Properties predicted by machine learning (not simulated directly)

We ran ML-r2SCAN+rVV10 on the rhombohedral HgIn (01-12)/tetragonal Nb5Te4 (110) interface and found that its minimum atom–atom distance between film and substrate is 2.9 Å. We ran ML-r2SCAN+rVV10 on the cubic Cs2TeCl6 (100)/hexagonal Nb3Se4 (10-10) interface and found that its minimum atom–atom distance between film and substrate is 2.5 Å. We ran ML-r2SCAN+rVV10 on P-3m1 PtSe2(0001) on Fd-3m Si(110), fit 2 and found that its minimum atom–atom distance between film and substrate is 2.3 Å. We ran ML-r2SCAN+rVV10 on the trigonal Tm2O2S (0001)/rhombohedral InF3 (01-12) interface and found that its minimum atom–atom distance between film and substrate is 2.1 Å. We ran ML-r2SCAN+rVV10 on the rhombohedral Sr3P2O8 (0001)/fcc Cu (111) interface, fit 3 and found that its minimum atom–atom distance between film and substrate is 2.7 Å. When the monoclinic Te2O5 (001)/cubic GaSb (110) interface is calculated with ML-r2SCAN+rVV10, the minimum atom–atom distance between film and substrate is 1.8 Å. When the hexagonal Zr5Si3 (10-11)/cubic Ca (111) interface is calculated with ML-r2SCAN+rVV10, the minimum atom–atom distance between film and substrate is 2.9 Å. When the face-centered cubic Ag (100)/monoclinic Te2O5 (10-1) interface is calculated with ML-r2SCAN+rVV10, the minimum atom–atom distance between film and substrate is 2.2 Å.